Pb₃O₄F₄ (P2₁/c) / ML-r2SCAN+rVV10 / elastic modulus (E) 73 GPa
Rb₂VPN₄ (P2₁) / ML-r2SCAN shifted to the HSE06 gap + SOC / direct optical absorption onset E_onset at 10 μm⁻¹ 3.01 eV
CaAlGeN₃ (Cc) / ML-HSE06 / estimated min. direct gap 4.47 eV
ZnN4H8Te (P21) / ML-r2SCAN + SOC / r²SCAN bandgap including SOC 3.34 eV